| crystal | symmetry | functional | estimated bandgap [eV] |
|---|---|---|---|
| Zr6Ag5In | P1 | ML-r2SCAN | 0.0 |